crystal  symmetry  method  result
Sc4CuAgGa2  P2  ML-r2SCAN, from the Fermi surface  average unscreened plasma frequency 2.8 eV
IrRuTbZr  P4mm, No. 99  ML-r2SCAN meta-GGA  bare plasma frequency ωpl 3.5 eV
Mn5Bi  Cmmm  ML-r2SCAN meta-GGA  bare plasma frequency ωpl 3.5 eV
AlAu2Ba4Cu2Ga  Immm, No. 71  ML-r2SCAN meta-GGA  bare plasma frequency ωpl 2.6 eV
Sr2MgZn3Sb4  P-4m2  ML-r2SCAN+rVV10  bare plasma frequency ωpl 3.6 eV
Ba3MgNi3  Cmcm, No. 63  ML-r2SCAN meta-GGA  bare plasma frequency ωpl 2.2 eV
Mo4PdTi5  Pca21, No. 29  ML-r2SCAN meta-GGA  bare plasma frequency ωpl 4.0 eV
Ag4Au3Zn  C2/m, No. 12  ML-r2SCAN meta-GGA  bare plasma frequency ωpl 7.9 eV
Ir5V3  Cmce, No. 64  ML-r2SCAN meta-GGA  bare plasma frequency ωpl 3.2 eV
Y2Cu3Au  Fmmm  ML-r2SCAN meta-GGA  bare plasma frequency ωpl 4.8 eV
Ag3Ga9La2  Cmcm, No. 63  ML-r2SCAN meta-GGA  bare plasma frequency ωpl 3.4 eV
Al3Ga2GeIn3Sn  P4mm, No. 99  ML-r2SCAN meta-GGA  bare plasma frequency ωpl 7.8 eV
Sr2Ag4CuSn3  P-4m2  ML-r2SCAN meta-GGA  bare plasma frequency ωpl 4.6 eV
Co5Si  P4/mmm, No. 123  ML-r2SCAN meta-GGA  bare plasma frequency ωpl 5.5 eV
Ga2Ti3V  P-3m1, No. 164  ML-r2SCAN meta-GGA  bare plasma frequency ωpl 2.0 eV
AlBaPdZn  R3m, No. 160  ML-r2SCAN meta-GGA  bare plasma frequency ωpl 4.7 eV
La7Mg2N8  P-3m1  ML-r2SCAN meta-GGA  bare plasma frequency ωpl 1.9 eV
AlRu2Ti  I4/mmm, No. 139  ML-r2SCAN meta-GGA  bare plasma frequency ωpl 4.8 eV
Ga4Ni  P-3m1, No. 164  ML-r2SCAN, from the Fermi surface  average unscreened plasma frequency 7.1 eV
GeLa8Zn2  C2/m, No. 12  ML-r2SCAN meta-GGA  bare plasma frequency ωpl 2.2 eV
ScMnRhIr  F-43m  ML-r2SCAN meta-GGA  bare plasma frequency ωpl 4.3 eV
Ca2PdZn16  R3m  ML-r2SCAN meta-GGA  bare plasma frequency ωpl 4.4 eV
MnCu3  P4/mmm  ML-r2SCAN, from the Fermi surface  average unscreened plasma frequency 5.7 eV
AlB2Mn5Zr2  P4/mbm, No. 127  ML-r2SCAN meta-GGA  bare plasma frequency ωpl 2.9 eV